These calculated values have been blurred a little, so none is exact

monoclinic HfO2, nearest-neighbour pair of a vacancy on the O sublattice and C on the O sublattice by approximate HSE06 => binding energy for C_O(+2) + v_O(+2) → C_O–v_O(+4) 0.04 eV